Predictions of a model fitted to DFT for materials that may not exist.

ML-r2SCAN+U and HSE06 run on Mg4Ti4O11 (#6) finished: largest longitudinal d = 5.5 pC/N
ML-r²SCAN run on Li2HgSiSeS3 (#8) finished: largest longitudinal d = 8.0 pC/N
ML-r²SCAN run on SrCa(CO3)2 (#150) finished: largest longitudinal d = 0.7 pC/N
ML-r2SCAN+U and HSE06 run on MgMnW2O8 (#1) finished: largest longitudinal d = 3.5 pC/N
ML-r2SCAN and PBEsol+U run on Cd4MnSe5 (#8) finished: largest longitudinal d = 5.6 pC/N
ML-r²SCAN run on Ca2TiO4 (#95) finished: largest longitudinal d = 0.1 pC/N
ML-r²SCAN run on Ba2In4Pd2Se9S3 (P21) finished: largest longitudinal d = 9.3 pC/N
ML-r²SCAN run on Zn3Ga2Ag3BiSe9 (#1) finished: largest longitudinal d = 6.4 pC/N
ML-r²SCAN run on NbO(VO4) (Pna21) finished: largest longitudinal d = 8.0 pC/N
ML-r²SCAN run on Ag5ClF4 (I-4) finished: largest longitudinal d = 24.8 pC/N
ML-r²SCAN run on RhBiS (#198) finished: largest longitudinal d = 1.2 pC/N
ML-r2SCAN+rVV10 and r2SCAN run on Ga2Ag10Ge3Te14 (P321) finished: largest longitudinal d = 3.1 pC/N
ML-r²SCAN run on Na2LaGaO4 (P41212) finished: largest longitudinal d = 0.3 pC/N
ML-r²SCAN run on Ge3TiO5 (#4) finished: largest longitudinal d = 18.4 pC/N
ML-r²SCAN run on CuFeAlSe3 (#8) finished: largest longitudinal d = 2.1 pC/N
ML-r²SCAN run on AlSF (P-6m2) finished: largest longitudinal d = 4.2 pC/N
ML-r2SCAN+rVV10 and r2SCAN run on SnPb2O6 (#122) finished: largest longitudinal d = 2.5 pC/N
ML-r²SCAN run on Mg3TaTi6Ga2O20 (#1) finished: largest longitudinal d = 6.3 pC/N
ML-r²SCAN run on Na2CdSiTeS3 (#8) finished: largest longitudinal d = 15.9 pC/N
ML-r²SCAN run on LaGeTaO6 (P312) finished: largest longitudinal d = 2.8 pC/N
ML-r²SCAN run on PbCaTi2O6 (Amm2) finished: largest longitudinal d = 56.3 pC/N
ML-r2SCAN+U and HSE06 run on BaMo2O3(AsO4)(As2O7) (#9) finished: largest longitudinal d = 3.8 pC/N
ML-r²SCAN run on Mg3In2O6 (R3m) finished: largest longitudinal d = 4.4 pC/N
ML-r²SCAN run on AgAlO2 (#92) finished: largest longitudinal d = 0.0 pC/N
ML-r2SCAN+U and HSE06 run on NiGaO3 (#146) finished: largest longitudinal d = 4.1 pC/N
ML-r²SCAN run on LaMg2Cl7 (P41212) finished: largest longitudinal d = 1.0 pC/N
ML-r²SCAN run on TlMgVO4 (P21) finished: largest longitudinal d = 10.3 pC/N
ML-r²SCAN run on CdCSbO5 (#144) finished: largest longitudinal d = 7.6 pC/N
ML-PBEsol+U run on V3O4Cl2 (#31) finished: largest longitudinal d = 2.7 pC/N
ML-r²SCAN run on WMoO6 (P1) finished: largest longitudinal d = 38.5 pC/N
ML-r2SCAN+U and HSE06 run on CaTiSe3 (#99) finished: largest longitudinal d = 36.4 pC/N
ML-r²SCAN run on PrSeF (#187) finished: largest longitudinal d = 10.7 pC/N